Machine-learning estimates for known or invented materials (not calculations):

[ML-DFT (r2SCAN)] (21-31)-oriented KLa12Sn2MoO24 surface [R-3, No. 148]: valence band maximum below the vacuum level = 3.16 eV
[ML-r2SCAN with hybrid band edges] a-B0.6Zr0.4O1.24N0.31/4H-SiC (remark: a learned potential made the glass; this method failed a lab check): conduction band offset (B0.6Zr0.4O1.24N0.31 relative to 4H-SiC) = 0.99 eV
[ML-hybrid DFT (HSE06)] Pb4C3TiO12 [R3m] (remark: without LO-TO splitting): maximum zone-center phonon frequency (no LO-TO splitting) = 1431 cm^-1
[ML-DFT (r2SCAN)] Sc3Ru4Al [Pmmm]: bulk modulus = 163 GPa
[ML-r2SCAN+rVV10] amorphous hafnium aluminum oxynitride (Al/(Hf+Al) = 0.29, N/(N+O) = 0.64) (remark: a learned potential made the glass): mass density = 8.59 g/cm³
[ML-DFT (r2SCAN)] RaHf2Cu6Au2S7 [P-1, No. 2]: E_f = -0.89 eV per atom
[ML-DFT (r2SCAN)] CaCuV2O7 [P2/c, No. 13], neutral O-site vacancy, O-rich limit: formation energy = 2.79 eV
[ML-r2SCAN+rVV10] Sr5Sb3F [I4/mcm] (remark: without LO-TO splitting): maximum zone-center phonon frequency (no LO-TO splitting) = 274 cm^-1
[ML-DFT (r2SCAN)] YHgS2 [Pa-3, No. 205]: ion-clamped dielectric constant (r²SCAN) = 6.94
[ML-DFT (r2SCAN)] Ba2Bi2ZnTi3O12 [C2/m, No. 12]: predicted band gap = 2.85 eV
[ML-r2SCAN with HSE06 band edges] ZrH contact to InGaP2(001) (remark: this method failed a lab check): Schottky barrier height for electrons = 0.71 eV
[ML-r2SCAN+rVV10 with HSE06 band edges] Be(0001)/Y2SiO5(001) interface: Schottky barrier height for electrons = 3.28 eV